These calculated values have been blurred a little, so none is exact

- 4H-SiC (space group P63mc), vanadium dopant on a Si site adjacent to F at an interstitial site: approximate hybrid DFT (HSE06) pair binding energy (positive means attraction) for vanadium_Si^- + F_i^- -> (vanadium_Si-F_i)^2- 0.58 eV
- α-quartz SiO2, C_Si-Mg_Si pair: approximate HSE06 (remark: C_Si–Mg_Si can rearrange into a lower defect; some electrons of C_Si(-2) may be the host's own; the host may rearrange around C_Si(-2)) binding energy (positive if they attract) (Fermi level at the conduction band's bottom) 0.82 eV
- zinc-blende GaAs, Mg on Ga's site next to N on As's site: approximate HSE06 binding energy (positive if they attract) (between neutral defects) 1.13 eV
- silicon, nearest-neighbor pair of a Na_i interstitial and germanium on the silicon site: approximate HSE06 binding energy (attraction positive) for Ge_Si(0) + Na_i(+1) → Ge_Si–Na_i(+1) -0.31 eV
- θ-Al2O3 (space group C2/m), Ga on the Al site next to Hf in place of one Al atom: approximate HSE06 stabilization energy of the pair in Ga_Al(0) + Hf_Al(+1) → Ga_Al–Hf_Al(+1) 0 eV
- cubic CdTe, sodium on the cadmium site paired with a sodium atom occupying a cadmium site: approximate HSE06 binding energy (positive if they attract) (Fermi level at mid-gap) -0.55 eV
- BN (space group F-43m), C_B-C_N complex: approximate HSE06 binding energy with the Fermi level at the valence band's top 0.91 eV
- diamond-cubic Ge, vacancy of Ge next to interstitial Li: approximate HSE06 (remark: the atom fills the vacancy) binding energy of the neutral pair 1.08 eV
- HfO2 (space group Pca21), Sr on Hf's site next to Sr on Hf's site: approximate HSE06 Fermi-level-dependent binding energy at the conduction band's bottom -1.05 eV
- HfZrO4 (space group Pc), complex of Ta substituting for Hf and a H interstitial, an ordered alloy: approximate HSE06 binding energy in the neutral charge state 2.62 eV
- wurtzite AlN (space group P63mc), vacant Al site and a single Be atom replacing Al on neighbouring sites: approximate HSE06 (remark: Be_Al–v_Al can rearrange into a lower defect; v_Al can rearrange into a lower defect) binding energy for all-neutral constituents 0.22 eV
- bixbyite In2O3, substitutional Si on the In site with Ga substituting for In as its nearest neighbour: approximate HSE06 defect-pair binding energy for Ga_In(+1) + Si_In(+1) → Ga_In–Si_In(+2) 0.6 eV
- hexagonal La2O3, complex of a N_O substitution and Si replacing a La atom: approximate HSE06 (remark: the host may rearrange around N_O(+2)) energy gain upon N_O(+2) + Si_La(+1) → N_O–Si_La(+3) 0.62 eV
- beta-Ga2O3 (space group C2/m), nearest-neighbor pair of a C_O substitution and C replacing an O atom: approximate HSE06 (remark: C_O–C_O(+6) may not be converged; the host may rearrange around C_O–C_O(+6); the host may rearrange around C_O(+2)) complex binding energy for total charge +6 -1.13 eV
- bixbyite Sc2O3, vacant O site next to a V_O vacancy: approximate HSE06 pair binding energy (v_O(0) + v_O(+1) → v_O–v_O(+1)) 0.51 eV
- rhombohedral LaAlO3, Hf_Al substitutional defect directly beside F occupying one O site: approximate HSE06 pair binding energy for a Fermi level at mid-gap -0.54 eV
- wurtzite GaN, complex of B on the Ga site and interstitial Ga: approximate HSE06 (remark: B_Ga–Ga_i(+3) has rearranged away from the named sites) pair binding energy for a Fermi level at mid-gap 3.42 eV